Estimated by a model fitted to DFT

- bixbyite diindium trioxide (Ia-3, no. 206), C at an interstitial site complexed with Li at an interstitial site (C_i–Li_i): ML-HSE binding energy Eb ((C_i–Li_i)^4+ from C_i^3+ + Li_i^+, > 0 is attractive) -0.84 eV
- monoclinic hafnium(IV) oxide, missing O atom complexed with Li at an interstitial site (v_O–Li_i): ML-estimated HSE binding energy Eb ((v_O–Li_i)^- from v_O^- + Li_i^0, > 0 is attractive) 1.51 eV
- ZnO (P63mc), Ni migration by the interstitial mechanism, wurtzite, charge 0: ML-estimated r²SCAN migration barrier 0.74 eV
- titanium(III) nitride (TiN), v_Ti-mediated C_Ti diffusion: estimated r²SCAN migration barrier 3.35 eV
- theta-aluminum(III) oxide, H at an interstitial site complexed with Li at an interstitial site (H_i–Li_i): ML-estimated HSE binding energy Eb (n-type limit, EF = Ec, > 0 is attractive) 0.56 eV
- cubic Y2O3 (Ia-3), Ga on Y's site next to a vacancy of Y: ML-estimated HSE binding energy Eb ((Ga_Y–v_Y)^- from Ga_Y^0 + v_Y^-, > 0 is attractive) 1.03 eV
- 4H-SiC (P63mc), Sb on C's site next to interstitial Si: ML-HSE binding energy Eb (neutral pair from neutral constituents, > 0 is attractive) 0.99 eV
- zinc telluride (ZnTe), Sn interstitial migration, net charge 0: estimated r²SCAN migration barrier 0.72 eV
- cubic boron monoarsenide, substitutional Mg on the B site complexed with H at an interstitial site (Mg_B–H_i): estimated HSE (remark: shallow levels aren't counted) charge-state transition level (0/2−) under the CBM 0.24 eV
- rutile SnO2 (P42/mnm), W on Sn's site next to interstitial C: ML-HSE binding energy Eb ((W_Sn–C_i)^0 from W_Sn^0 + C_i^0, > 0 is attractive) 1.48 eV
- monoclinic zirconium(IV) oxide (P21/c, no. 14), Fe interstitial migration, doubly positive: estimated r²SCAN migration barrier 3.26 eV
- α-quartz SiO2 (P3221), Sc on Si's site next to Zr on Si's site: estimated HSE (remark: shallow levels aren't counted) donor ionization energy (+/0) 7.14 eV
- tetragonal germanium(IV) oxide, substitutional Lu on the Ge site complexed with vanadium at an interstitial site: surrogate HSE (remark: shallow levels aren't counted) charge-state transition level (2+/+) under the CBM 1.41 eV
- cubic Sc2O3 (Ia-3), Na on Sc's site next to Y on Sc's site: surrogate HSE binding energy Eb ((Na_Sc–Y_Sc)^0 from Na_Sc^0 + Y_Sc^0, > 0 is attractive) 0.23 eV
- Pt (Fm-3m), Lu migration by the vacancy mechanism, fcc, on Pt's site, paired with a vacancy of Pt: ML-estimated r²SCAN migration barrier 1.78 eV
- romarchite (tin(II) oxide), substitutional Lu on the Sn site complexed with substitutional Ti on the Sn site (LuSn–TiSn): ML-HSE (remark: shallow levels aren't counted) acceptor ionization energy (0/−) 0.07 eV
- cubic boron nitride (BN) (F-43m, no. 216), substitutional Cl on the N site complexed with C at an interstitial site (Cl_N–C_i): ML-predicted HSE (remark: shallow levels aren't counted) charge-state transition level (+/0) referenced to the VBM 2.96 eV
- gallium mononitride (GaN), substitutional S on the N site complexed with K at an interstitial site (S_N–K_i): ML-predicted HSE binding energy Eb ((S_N–K_i)^2+ from S_N^+ + K_i^+, > 0 is attractive) -0.45 eV
- monoclinic gallium sesquioxide, substitutional Cu on the Ga site complexed with H at an interstitial site (Cu_Ga–H_i): ML-predicted HSE binding energy Eb (neutral pair from neutral constituents, > 0 is attractive) 3.44 eV
- magnesium monoxide (MgO), Be at an interstitial site complexed with Ni at an interstitial site (Be_i–Ni_i): ML-estimated HSE binding energy Eb ((Be_i–Ni_i)^4+ from Be_i^2+ + Ni_i^2+, > 0 is attractive) -1.42 eV
- sinoite (disilicon dinitride oxide), substitutional Ca on the Si site complexed with H at an interstitial site (Ca_Si–H_i): ML-HSE binding energy Eb (EF = Ev + Eg/2, > 0 is attractive) 2.98 eV
- ordered crystalline indium gallium zinc oxide (P2/m, no. 10), vanadium interstitial migration, doubly positive: ML-HSE migration barrier 1.11 eV
- gallium monoarsenide (GaAs), substitutional Ca on the Ga site complexed with Cl at an interstitial site (Ca_Ga–Cl_i): ML-estimated HSE binding energy Eb (neutral pair from neutral constituents, > 0 is attractive) 1.46 eV
- hexagonal La2O3 (P-3m1), Mo on La's site next to interstitial Ni: surrogate HSE (remark: shallow levels aren't counted) charge-state transition level (2+/+) referenced to the VBM 2.72 eV